Surrogate-model predictions

Calculations on Cmcm TiSi2(001) on Pm-3m FeNi3(100) with estimated r2SCAN+rVV10 yield an ideal work of separation of 4.6 J/m2.